Output of a DFT surrogate for materials that may not exist (not first-principles results)

Tl4As4O13 in I41/a by ML-r²SCAN => formation energy -1.24 eV/atom